# Neural-network predictions for materials that may not exist

Crystal	Method	Remark	Threshold voltage shift [V]
a-SiO2/(Ta,Sc)O_x/a-HfO2 (Ta:Sc = 75:25 in the interlayer)	ML-DFT-r2SCAN	a learned potential made the glass; this method failed a lab check; the HfO2 is largely crystalline	-0.119
a-SiO2/(Sr,Li)O_x/a-HfO2 (Sr:Li = 75:25 in the interlayer)	ML-DFT-r2SCAN	a learned potential made the glass; this method failed a lab check; the HfO2 is largely crystalline	-1.135
a-SiO2/(Lu,Sm)O_x/a-HfO2 (Lu:Sm = 50:50 in the interlayer)	ML-DFT-r2SCAN	a learned potential made the glass; this method failed a lab check; the HfO2 is largely crystalline	-0.369
a-SiO2/(Th,Lu)O_x/a-HfO2 (Th:Lu = 75:25 in the interlayer)	ML-DFT-r2SCAN	a learned potential made the glass; this method failed a lab check; the HfO2 is largely crystalline	-0.329
a-SiO2/(Pm,Ce)O_x/a-HfO2 (Pm:Ce = 75:25 in the interlayer)	ML-DFT-r2SCAN	a learned potential made the glass; this method failed a lab check; the HfO2 is largely crystalline	-0.526
a-SiO2/(Ga,Ra)O_x/a-HfO2 (Ga:Ra = 50:50 in the interlayer)	ML-DFT-r2SCAN	a learned potential made the glass; this method failed a lab check; the HfO2 is largely crystalline	-0.662
amorphous SiO2/HfO2 with an oxide layer of 50% W and 50% Ta	ML-DFT-r2SCAN	a learned potential made the glass; this method failed a lab check; the HfO2 is largely crystalline	-0.224
a-SiO2/(Y,Sc)O_x/a-HfO2 (Y:Sc = 75:25 in the interlayer)	ML-DFT-r2SCAN	a learned potential made the glass; this method failed a lab check; the HfO2 is largely crystalline	-0.332
amorphous SiO2/HfO2 with an oxide layer of 75% Y and 25% P	ML-DFT-r2SCAN	a learned potential made the glass; this method failed a lab check; the HfO2 is largely crystalline	-0.345
a-SiO2/(Ga,Tl)O_x/a-HfO2 (Ga:Tl = 75:25 in the interlayer)	ML-DFT-r2SCAN	a learned potential made the glass; this method failed a lab check; the HfO2 is largely crystalline	-0.350
a-SiO2/(Rb,Mg)O_x/a-HfO2 (Rb:Mg = 75:25 in the interlayer)	ML-DFT-r2SCAN	a learned potential made the glass; this method failed a lab check; the HfO2 is largely crystalline	-1.785
a-SiO2/(Rb,Sc)O_x/a-HfO2 (Rb:Sc = 75:25 in the interlayer)	ML-DFT-r2SCAN	a learned potential made the glass; this method failed a lab check; the HfO2 is largely crystalline	-1.669
a-SiO2/(Ga,Cs)O_x/a-HfO2 (Ga:Cs = 50:50 in the interlayer)	ML-DFT-r2SCAN	a learned potential made the glass; this method failed a lab check; the HfO2 is largely crystalline	-1.071
amorphous SiO2/HfO2 with an oxide layer of 75% Li and 25% Ce	ML-DFT-r2SCAN	a learned potential made the glass; this method failed a lab check; the HfO2 is largely crystalline	-0.840
amorphous SiO2/HfO2 with an oxide layer of 75% Sn and 25% W	ML-DFT-r2SCAN	a learned potential made the glass; this method failed a lab check; the HfO2 is largely crystalline	-0.129
a-SiO2/(Ag,Lu)O_x/a-HfO2 (Ag:Lu = 75:25 in the interlayer)	ML-DFT-r2SCAN	a learned potential made the glass; this method failed a lab check; the HfO2 is largely crystalline	-0.870
a-SiO2/(Mg,B)O_x/a-HfO2 (Mg:B = 75:25 in the interlayer)	ML-DFT-r2SCAN	a learned potential made the glass; this method failed a lab check; the HfO2 is largely crystalline	-0.288
a-SiO2/(P,La)O_x/a-HfO2 (P:La = 75:25 in the interlayer)	ML-DFT-r2SCAN	a learned potential made the glass; this method failed a lab check; the HfO2 is largely crystalline	-0.541
amorphous SiO2/HfO2 with an oxide layer of 75% Ce and 25% W	ML-DFT-r2SCAN	a learned potential made the glass; this method failed a lab check; the HfO2 is largely crystalline	-0.487
a-SiO2/(Rb,Eu)O_x/a-HfO2 (Rb:Eu = 75:25 in the interlayer)	ML-DFT-r2SCAN	a learned potential made the glass; this method failed a lab check; the HfO2 is largely crystalline	-1.808
a-SiO2/a-HfO2 interface with YbO_x interlayer	ML-DFT-r2SCAN	a learned potential made the glass; this method failed a lab check; the HfO2 is largely crystalline	-0.253
amorphous SiO2/HfO2 with an oxide layer of 75% Sc and 25% Sr	ML-DFT-r2SCAN	a learned potential made the glass; this method failed a lab check; the HfO2 is largely crystalline	-0.453
amorphous SiO2/HfO2 with an oxide layer of 75% Ag and 25% Al	ML-DFT-r2SCAN	a learned potential made the glass; this method failed a lab check; the HfO2 is largely crystalline	-0.799
a-SiO2/(Ge,Sr)O_x/a-HfO2 (Ge:Sr = 75:25 in the interlayer)	ML-DFT-r2SCAN	a learned potential made the glass; this method failed a lab check; the HfO2 is largely crystalline	-0.407
a-SiO2/a-HfO2 interface with BO_x interlayer	ML-DFT-r2SCAN	a learned potential made the glass; this method failed a lab check; the HfO2 is largely crystalline	-0.140
a-SiO2/(Ag,Ho)O_x/a-HfO2 (Ag:Ho = 75:25 in the interlayer)	ML-DFT-r2SCAN	a learned potential made the glass; this method failed a lab check; the HfO2 is largely crystalline	-0.878
a-SiO2/(Ca,Ga)O_x/a-HfO2 (Ca:Ga = 75:25 in the interlayer)	ML-DFT-r2SCAN	a learned potential made the glass; this method failed a lab check; the HfO2 is largely crystalline	-0.661
a-SiO2/(B,Te)O_x/a-HfO2 (B:Te = 50:50 in the interlayer)	ML-DFT-r2SCAN	a learned potential made the glass; this method failed a lab check; the HfO2 is largely crystalline	-0.737
a-SiO2/(Sr,V)O_x/a-HfO2 (Sr:V = 75:25 in the interlayer)	ML-DFT-r2SCAN	a learned potential made the glass; this method failed a lab check; the HfO2 is largely crystalline	-0.917
a-SiO2/(Zr,Nd)O_x/a-HfO2 (Zr:Nd = 75:25 in the interlayer)	ML-DFT-r2SCAN	a learned potential made the glass; this method failed a lab check; the HfO2 is largely crystalline	-0.225
amorphous SiO2/HfO2 with an oxide layer of 50% Ge and 50% Ca, at 3.6×10¹⁴ cations/cm²	ML-DFT-r2SCAN	a learned potential made the glass; this method failed a lab check; the HfO2 is largely crystalline	-0.468
amorphous SiO2/HfO2 with an oxide layer of W, at 3.6×10¹⁴ cations/cm²	ML-DFT-r2SCAN	a learned potential made the glass; this method failed a lab check; the HfO2 is largely crystalline	-0.222